Machine-learning estimates for possibly hypothetical materials (not first-principles results).

Q: What does ML-DFT (r2SCAN) give for LaCu2Si (space group Fm-3m)?
A: The sunlight absorbed by an opaque piece is 44 %.

Task: estimate the ML-DFT (r2SCAN) result for Ag2Ta2(As2O7)3 (space group P63/m).
Answer: electron mass (in the ab plane) 0.7 m_e

Q: What does ML-DFT (r2SCAN) give for orthorhombic ScSbO4 (space group Pnc2)?
A: The distance to the next valence band is 0.06 eV.

Q: What does ML-r2SCAN+U give for monoclinic magnesium dysprosium molybdenum oxide (Mg2DyMoO6) (space group P21/c)?
A: The transverse sound speed is 3.7 km/s.

Task: estimate the ML-DFT (r2SCAN) result for BaInCo4Os4Pt (space group F-43m).
Answer: bulk over shear modulus 2.6

Task: estimate the ML-DFT (r2SCAN) result for orthorhombic Ba2Cu2Pd intermetallic (space group Immm).
Answer: interband ε2 (1.5 eV) 16

Task: estimate the ML-DFT (r2SCAN) result for rhombohedral strontium calcium magnesium oxide (SrCa3MgO5) (space group R3m).
Answer: Young's modulus 186 GPa

Task: estimate the ML-r2SCAN+rVV10 shifted to the HSE06 gap result for Na4BaSi2Se6 (space group C2).
Answer: Abbe number 15

Task: estimate the ML-DFT (r2SCAN) result for cubic Dy2ScCo6Si5Sb2 (space group F-43m).
Answer: states at Fermi level 0.45 per eV per atom

Q: What does ML-r2SCAN+rVV10 give for Ba3As2S8 (space group P-3m1)?
A: The electron mass (in the ab plane) is 0.4 m_e.

Q: What does ML-DFT (r2SCAN) give for monoclinic calcium strontium gallium nitride (CaSr2Ga2N4) (space group Cm) (300 K)?
A: The frequency below which heat is carried (90%) is 174 cm-1.

Q: What does ML-DFT (r2SCAN) give for tetragonal gold palladium phosphide (AuPd7P2) (space group I4/mmm)?
A: The interband ε2 (5 eV) is 5.9.